crystal, symmetry, case, functional, remark, result
rhombohedral PbY8N6, R-3, -, ML-DFT-r2SCAN, -, resistivity ρ at 300 K 36.8 μΩ-cm
monoclinic HgPbF6, P2/m, -, ML-r²SCAN+U, -, modulus of rigidity 14.1 GPa
tetragonal Pt23Ti3Mg2, P4/mmm, -, ML-DFT-r2SCAN, -, predicted bandgap 0.00 eV
cubic CoMg23Y6, Fm-3m, -, ML-DFT-r2SCAN, -, plasma energy 2.41 eV
Mg3TeSe2, Cmc21, temperature: 300, ML-r²SCAN+rVV10, -, "lattice contribution to the thermal conductivity at 300 K (directional average, single isotope per element, r2SCAN + BTE) 9.7 W/(m·K)"
niobium pentoxide (110) (B-type pentoxide structure) with a CuZn(110) overlayer, -, -, ML-r²SCAN+rVV10 with HSE06 band edges, -, n-type Schottky barrier 0.95 eV
cubic CdCu, Fd-3m, -, "ML-r²SCAN, quasi-harmonic to first order", -, average linear CTE at 300 K (r2SCAN) 20.7 ppm/K
tetragonal Hg2Sc2O, P4/nmm, (001) facet, ML-r²SCAN+rVV10, -, surface energy σ 0.87 J m-2
"a-Te-S-Si (27 at.% S and 22 at.% Si, balance Te)", -, -, ML-r²SCAN+D3, a learned potential made the glass, energy of formation per atom -0.21 eV per atom
monoclinic Cs5Si2MoSe8, C2/c, at T = 300 K, ML-r²SCAN+rVV10, -, κ_lat without phonon-isotope scattering 0.36 W/(m·K)
"Fe-B-Ni metallic glass (10 at.% B and 4 at.% Ni, balance Fe)", -, -, ML-DFT-r2SCAN, a learned potential made the glass, ΔE_form 0.08 eV per atom
monoclinic Ti3TlS6, P2_1, "neutral Tl vacancy defect, μ_Tl at the Tl-rich limit", ML-r²SCAN+rVV10, -, E_form 0.95 eV
tantalum carbide (001) (rock salt structure) with a rhodium(001) overlayer, -, -, ML-r²SCAN+rVV10, this method failed a lab check, interfacial work of separation 4.08 J m-2
monoclinic Ca2Sr4Ba, C2/m, -, ML-DFT-r2SCAN, -, modulus of rigidity 6.2 GPa
MgSc2HfS6, R3, -, ML-GW (G0W0 from r²SCAN), -, predicted bandgap 3.17 eV
amorphous Ge49Zn29Al17Ga5 oxide, -, -, ML-DFT-r2SCAN, a learned potential made the glass, low-frequency dielectric constant 9.4